Learned estimates of DFT results (not first-principles results):

Task: estimate the ML-r2SCAN meta-GGA result for monoclinic Na3Rb2ReO6 (C2/m).
Answer: estimated spin-orbit-corrected direct band-gap energy 2.65 eV

Task: estimate the ML-r2SCAN meta-GGA result for monoclinic Sc2Ag3Zn4 (C2/m).
Answer: imaginary dielectric function ε2 (interband only) at 1 eV 40.5